Task: estimate the ML-DFT (r2SCAN) result for the interface between Hf3Sc and amorphous ZrO2 (remark: a learned potential made the glass).
Answer: ideal work of separation with unrelaxed surfaces 4.6 J/m²

Task: estimate the ML-DFT (r2SCAN) result for Cr3V on amorphous Al2O3 (remark: a learned potential made the glass).
Answer: ideal work of separation with unrelaxed surfaces 2.7 J/m²